Surrogate-model predictions for materials that may not exist.

When monolayer SnSe2 on Ir(100) is calculated with ML-r²SCAN+rVV10 with HSE06 band edges (remark: this method failed a lab check), the Schottky barrier height for electrons is 0.3 eV.
When Pd(100)/WSSe monolayer (Se side down) is calculated with ML-r²SCAN+rVV10 with HSE06 band edges (remark: this method failed a lab check), the Schottky barrier height for electrons is 1.2 eV.
When monolayer WS2 on Ni(100) is calculated with ML-r²SCAN+rVV10 with HSE06 band edges (remark: this method failed a lab check), the Schottky barrier height for electrons is 0.9 eV.
When ZrN(100)/h-BN monolayer is calculated with ML-r²SCAN+rVV10 with HSE06 band edges (remark: this method failed a lab check), the Schottky barrier height for electrons is 0.7 eV.
When CoSi$_{2}$(111)/GaTe monolayer is calculated with ML-r²SCAN+rVV10 with HSE06 band edges (remark: this method failed a lab check), the Schottky barrier height for electrons is 1.3 eV.
When monolayer BiOBr on PdTe2 is calculated with ML-r²SCAN+rVV10 with HSE06 band edges (remark: this method failed a lab check), the Schottky barrier height for electrons is -0.1 eV.
When monolayer PtTe2 on 1T-TaSe2 is calculated with ML-r²SCAN+rVV10 with HSE06 band edges (remark: this method failed a lab check), the Schottky barrier height for electrons is 0.8 eV.
When Pb(110)/PdSe$_{2}$ monolayer is calculated with ML-r²SCAN+rVV10 with HSE06 band edges (remark: this method failed a lab check), the Schottky barrier height for electrons is 0.7 eV.
When CoSi$_{2}$(111)/α-In$_{2}$Se$_{3}$ monolayer (octahedral In down) is calculated with ML-r²SCAN+rVV10 with HSE06 band edges (remark: this method failed a lab check), the Schottky barrier height for electrons is -0.4 eV.
We ran ML-r²SCAN+rVV10 with HSE06 band edges on Al(111)/SnS$_{2}$ monolayer (remark: this method failed a lab check) and found that its Schottky barrier height for electrons is 0.9 eV.
We ran ML-r²SCAN+rVV10 with HSE06 band edges on VSe$_{2}$/ZrSe$_{2}$ monolayer (remark: this method failed a lab check) and found that its Schottky barrier height for electrons is 0.4 eV.
When TiC(100)/α-In$_{2}$Se$_{3}$ monolayer (octahedral In down) is calculated with ML-r²SCAN+rVV10 with HSE06 band edges (remark: this method failed a lab check), the Schottky barrier height for electrons is -0.4 eV.
We ran ML-r²SCAN+rVV10 with HSE06 band edges on PdTe$_{2}$/PtTe$_{2}$ monolayer (remark: this method failed a lab check) and found that its Schottky barrier height for electrons is 0.7 eV.
When W(110)/WSi$_{2}$N$_{4}$ monolayer is calculated with ML-r²SCAN+rVV10 with HSE06 band edges (remark: this method failed a lab check), the Schottky barrier height for electrons is 1.1 eV.
We ran ML-r²SCAN+rVV10 with HSE06 band edges on monolayer SnSe2 on NbS2 (remark: this method failed a lab check) and found that its Schottky barrier height for electrons is 1.0 eV.
We ran ML-r²SCAN+rVV10 with HSE06 band edges on Al(110)/HfS$_{2}$ monolayer (remark: this method failed a lab check) and found that its Schottky barrier height for electrons is 0.3 eV.
When Sn(100)/WSSe monolayer (S side down) is calculated with ML-r²SCAN+rVV10 with HSE06 band edges (remark: this method failed a lab check), the Schottky barrier height for electrons is 0.5 eV.
When Pt(100)/WSe$_{2}$ monolayer is calculated with ML-r²SCAN+rVV10 with HSE06 band edges (remark: this method failed a lab check), the Schottky barrier height for electrons is 1.1 eV.
We ran ML-r²SCAN+rVV10 with HSE06 band edges on monolayer HfS2 on NbSe2 (remark: this method failed a lab check) and found that its Schottky barrier height for electrons is 0.8 eV.
We ran ML-r²SCAN+rVV10 with HSE06 band edges on Au(111)/ZrSe$_{2}$ monolayer (remark: this method failed a lab check) and found that its Schottky barrier height for electrons is 0.3 eV.
We ran ML-r²SCAN+rVV10 with HSE06 band edges on HfTe$_{2}$/HfS$_{2}$ monolayer (remark: this method failed a lab check) and found that its Schottky barrier height for electrons is 0.3 eV.
We ran ML-r²SCAN+rVV10 with HSE06 band edges on monolayer h-BN on PtTe (remark: this method failed a lab check) and found that its Schottky barrier height for electrons is 3.6 eV.
We ran ML-r²SCAN+rVV10 with HSE06 band edges on Cr(110)/WS$_{2}$ monolayer (remark: this method failed a lab check) and found that its Schottky barrier height for electrons is 0.8 eV.
When monolayer MoSSe (S side down) on Pb(111) is calculated with ML-r²SCAN+rVV10 with HSE06 band edges (remark: this method failed a lab check), the Schottky barrier height for electrons is 0.2 eV.
We ran ML-r²SCAN+rVV10 with HSE06 band edges on TaC(100)/MoSe$_{2}$ monolayer (remark: this method failed a lab check) and found that its Schottky barrier height for electrons is 0.3 eV.
We ran ML-r²SCAN+rVV10 with HSE06 band edges on Al(110)/SnO monolayer (remark: this method failed a lab check) and found that its Schottky barrier height for electrons is 1.6 eV.
We ran ML-r²SCAN+rVV10 with HSE06 band edges on Ta$_{2}$Se/MoSSe monolayer (Se side down) (remark: this method failed a lab check) and found that its Schottky barrier height for electrons is 0.4 eV.
When PdBi$_{2}$/α-In$_{2}$Se$_{3}$ monolayer (tetrahedral In down) is calculated with ML-r²SCAN+rVV10 with HSE06 band edges (remark: this method failed a lab check), the Schottky barrier height for electrons is 0.1 eV.
We ran ML-r²SCAN+rVV10 with HSE06 band edges on AuIn$_{2}$(111)/antimonene monolayer (remark: this method failed a lab check) and found that its Schottky barrier height for electrons is 0.7 eV.
We ran ML-r²SCAN+rVV10 with HSE06 band edges on Co(0001)/BiOCl monolayer (remark: this method failed a lab check) and found that its Schottky barrier height for electrons is -0.3 eV.
When RuAl(110)/SnS monolayer is calculated with ML-r²SCAN+rVV10 with HSE06 band edges (remark: this method failed a lab check), the Schottky barrier height for electrons is 0.9 eV.
We ran ML-r²SCAN+rVV10 with HSE06 band edges on Fe(100)/PtS$_{2}$ monolayer (remark: this method failed a lab check) and found that its Schottky barrier height for electrons is 1.5 eV.